Estimated by a model fitted to DFT

Pt (Fm-3m), vacancy-mediated oxygen diffusion, fcc, on Pt's site, paired with a vacancy of Pt by ML-r2SCAN => long-range migration barrier 0.72 eV
HfO2 (P21/c), +2 state of C on interstitial sites, monoclinic by surrogate r2SCAN => migration barrier 1.28 eV
ZrO2, interstitial Sc atoms in charge state +3, monoclinic by ML-estimated r2SCAN => diffusion barrier 2.23 eV
YF3 (Pnma), +2 state of the Ta interstitial, orthorhombic by ML-predicted r2SCAN => migration enthalpy 1.69 eV
bcc Mo, S on Mo moving with a neighbouring V_Mo by surrogate r2SCAN => migration enthalpy 1.42 eV
GeO2 (P3121), iodine migration by the interstitial mechanism, α-quartz, charge -1 by ML-predicted HSE06 => long-range migration barrier 0.45 eV
fluorite CaF2, Nb_int^+3 by ML-predicted HSE06 => migration barrier 2.36 eV
TaC (Fm-3m), P on C moving with a neighbouring V_C, rock-salt by ML-predicted r2SCAN => kinetic barrier to long-range diffusion 3.73 eV